Estimated by a model fitted to DFT

With ML-HSE06, we obtain for a pair made of aluminum incorporated on the hafnium sublattice and selenium incorporated on the oxygen sublattice (AlHf–SeO) in m-hafnium(IV) oxide an association energy for Fermi level at the host's own trapped hole's level (positive if bound) of 3.05 eV. With ML-HSE06, we obtain for a pair made of oxygen incorporated on the carbon sublattice and tellurium incorporated on the silicon sublattice (OC–TeSi) in 4H-carborundum (space group P6_3mc) an association energy for (O_{C}–Te_{Si})⁰ formed from O_{C}⁰ + Te_{Si}⁰ (positive if bound) of 2.26 eV.